Surrogate-model predictions

At the ML-HSE06 level, the aluminum-rhenium pair (Al_Hf–Re_Hf) in baddeleyite-type HfO2 (remark: shallow levels aren't counted) shows a (−1/−2) defect level above the top of the valence band of 5.01 eV.
At the surrogate HSE06 level, the gold-scandium pair (Au_C–Sc_Si) in 4H-SiC (remark: shallow levels aren't counted) shows a (+1/0) defect level above the top of the valence band of 0.68 eV.